Estimated by a model fitted to DFT

| Formula | Theory | Remark | Work of separation [J/m2] |
|---|---|---|---|
| Ir(111) on HfN(001) (rock salt structure) | ML-r2SCAN+rVV10 | this method has passed no lab check, and failed one on pairs that react | 4.4 |
| P63/mmc Nb2GaC(0001) on P21/m V2O5(001) | ML-r2SCAN+rVV10 | this method failed a lab check: work of separation | 4 |
| CuAu3 (110) on top of KMgF3 (110) | ML-r2SCAN+rVV10 | this method failed a lab check: work of separation | 0.8 |
| Ag (100) on top of Pd2B (101) | ML-r2SCAN+rVV10 | - | 2.4 |
| ZrAl3 (001) on top of B6P (10-11) | ML-r2SCAN+rVV10 | this method failed a lab check: work of separation | 2.7 |
| Ag3Sn (001) on top of ZrSi2 (001) | ML-r2SCAN+rVV10 | - | 1.7 |
| Pm-3m ScAl3(100) on Fm-3m RbI(100) | ML-r2SCAN+rVV10 | this method failed a lab check: work of separation | 0.3 |
| I-4 ZnIn2Te4(100) on Fm-3m LiF(100) | ML-r2SCAN+rVV10 | - | 0.1 |
| Ir (100) on top of LaRh (111) | ML-r2SCAN+rVV10 | - | 4.2 |
| CuMnAs (001) on top of Ac (100) | ML-r2SCAN+rVV10 | - | 2.5 |
| Mo3Ge (100) on top of V3B4 (001) | ML-r2SCAN+rVV10 | - | 5.2 |
| Cu2ZnSiTe4 (110) on top of MgBe2N2 (10-11) | ML-r2SCAN+rVV10 | - | 0.6 |
| FeP2 (001) on top of CaMg2As2 (0001) | ML-r2SCAN+rVV10 | - | 1.5 |
| ScAl3N4 (010) [wurtzite (11-20)] on top of LaInO3 (110) | ML-r2SCAN+rVV10 | - | 2.4 |
| AuSn (0001) on top of hexagonal ZnS (10-10) | ML-r2SCAN+rVV10 | this method failed a lab check: work of separation | 1 |
| PrMg2 (100) on top of NdMg2 (100) | ML-r2SCAN+rVV10 | - | 2.3 |
| BeO (11-20) on top of BaHBr (001) | ML-r2SCAN+rVV10 | - | 0.4 |
| P63/mmc PtSb(10-11) on Cmce Ga(100) | ML-r2SCAN+rVV10 | - | 2 |
| Ir (110) on top of Be (10-11) | ML-r2SCAN+rVV10 | - | 5.3 |
| Ta2Ni (110) on top of CrSBr (001) | ML-r2SCAN+rVV10 | this method failed a lab check: work of separation | 0.8 |
| Fm-3m ThN(100) on F-43m ThNiSn(110) | ML-r2SCAN+rVV10 | this method failed a lab check: work of separation | 1.8 |
| PdTe2 (0001) on top of Lu (0001) | ML-r2SCAN+rVV10 | - | 2.6 |
| Fd-3m ZnAl2S4(100) on Fm-3m Rb2O(110) | ML-r2SCAN+rVV10 | - | 1.2 |
| InF3 (01-12) on top of BaI2 (001) | ML-r2SCAN+rVV10 | - | 0.7 |
| Sc5Ge3 (10-10) on top of CaCN2 (11-20) | ML-r2SCAN+rVV10 | this method failed a lab check: work of separation | 1.2 |
| cubic ZnS (110) on top of LuNbO4 (010) | ML-r2SCAN+rVV10 | - | 0.5 |
| Cu3Sn (100) on top of TmTl (111) | ML-r2SCAN+rVV10 | - | 2.1 |
| BiGaO3 (001) on top of BeAl2O4 (101) | ML-r2SCAN+rVV10 | - | 2 |
| Ir2Si (001) on top of SrPd2 (100) | ML-r2SCAN+rVV10 | - | 2.8 |
| AgInS2 (110) on top of CdSiAs2 (110) | ML-r2SCAN+rVV10 | - | 1.3 |
| AlP (100) on top of Sr2Si (001) | ML-r2SCAN+rVV10 | - | 1.6 |
| PtTe2 (0001) on top of TaAs2 (20-1) | ML-r2SCAN+rVV10 | - | 0.6 |